Estimated by a model fitted to DFT

| Crystal | Symmetry | Case | Theory | Remark | Result |
|---|---|---|---|---|---|
| polar orthorhombic HfO2 | - | complex of magnesium replacing a hafnium atom and an extra, interstitial oxygen atom | estimated HSE06 | - | energy released by the reaction Mg_Hf(0) + O_i(+1) → Mg_Hf–O_i(+1) 1.76 eV |
| α-Al2O3 | R-3c | Fe replacing an Al atom next to a Mg_Al substitution | ML-estimated HSE06 | shallow levels aren't counted | -2/-3 ionization level above the VBM 7.99 eV |